Estimated by a model fitted to DFT

a Ca(111) coating on Ti-terminated Ti₂GaC(0001) was studied in surrogate r2SCAN+rVV10 (remark: this method has passed no lab check, and failed one on pairs that react), where its interfacial cleavage energy equals 2.13 J m-2.
Within surrogate r2SCAN+rVV10, orthorhombic ZrSi(010) with a monoclinic TaSb₂(001) overlayer is found to have a work of separation (WoS) of 2.92 J m-2.
Within surrogate r2SCAN+rVV10, CsCl-type VTc(111) with a cubic AuZn(100) overlayer is found to have a work of separation (WoS) of 3.95 J m-2.
Within surrogate r2SCAN+rVV10, monoclinic V₂Se₉(110) with an orthorhombic ScSi(010) overlayer (remark: this method failed a lab check: work of separation) is found to have a work of separation (WoS) of 1.88 J m-2.